Estimates, from a fitted model

Columns: ML-estimated electron affinity χ [eV]; ML-estimated Young's modulus [GPa]; ML-estimated atomic volume [Å³]; ML-estimated Debye temperature θ_D [K]
monoclinic C1 Cl3 F6 P1 Sn1 (space group Pc), 3.08 12 19.8 160
F, 4.35 9 15.2 160
Zn1.6Sn0.4N2, 4.04 180 12.0 470
Gd2Mg9P6As2, 3.37 100 21 380
Ga1 N4 Na9, 2.01 51 17.7 380
Cs$_{0.25}$Li$_{0.75}$H, 0.86 38 14.7 370
Ge3 Sb4 Se6 Te6, 4.50 41 28 180
As1 Cs1 K2, 0.90 18 37 160